Sr3P4 (space group Fdd2), Ge on P's site | ML-HSE06 (remark: further charges may be stable) | transition level above valence band (0/-1): 0.8 eV
ZnGeN2 (space group Pna2_1, orthorhombic), substitutional C impurity at the N site (C(N)) | ML-HSE06 (remark: further charges may be stable) | transition level above valence band (0/-1): 1.4 eV
Ca6Bi2AsP (space group P21/c), Ru on Ca's site | ML-r2SCAN+rVV10 with HSE06 band edges (remark: further charges may be stable) | transition level above valence band (0/-1): 1.0 eV
Al4As3P (space group P-43m, cubic), substitutional O impurity at the P site (O(P)) | ML-r2SCAN+rVV10 with HSE06 band edges (remark: further charges may be stable) | transition level above valence band (0/-1): 1.6 eV
HfS2 (space group P-3m1, trigonal), substitutional Dy impurity at the Hf site (Dy(Hf)) | ML-r2SCAN+rVV10 with HSE06 band edges (remark: further charges may be stable; 4f levels left out) | transition level above valence band (0/-1): 0.0 eV
Y2O3 (space group Pnma, orthorhombic), substitutional F impurity at the O site (F(O)) | ML-r2SCAN with HSE06 band edges (remark: further charges may be stable) | transition level above valence band (0/-1): 4.6 eV
MgTi2O5 (space group C2/m, monoclinic), native O interstitial (O(i)) | ML-r2SCAN with HSE06 band edges (remark: further charges may be stable) | transition level above valence band (0/-1): 2.5 eV
S (space group P3_121, trigonal), N substitutional (N(S)) | ML-HSE06 (remark: further charges may be stable) | transition level above valence band (0/-1): 1.3 eV
GaS (space group P6_3/mmc, hexagonal), substitutional Te impurity at the S site (Te(S)) | ML-HSE06 (remark: further charges may be stable) | transition level above valence band (0/-1): 2.4 eV
SrGaTaO5 (space group C2/c), Li on Sr's site | ML-DD-RSH-CAM (remark: further charges may be stable) | transition level above valence band (0/-1): 2.1 eV
Cu6TaNbSe8 (space group F-43m, cubic), substitutional Ti impurity at the Nb site (Ti(Nb)) | ML-DD-RSH-CAM (remark: further charges may be stable) | transition level above valence band (0/-1): 0.6 eV
MgCd7Se8 (space group F-43m, cubic), Se-on-Cd antisite (Se(Cd)) | ML-r2SCAN with HSE06 band edges (remark: further charges may be stable) | transition level above valence band (0/-1): 1.7 eV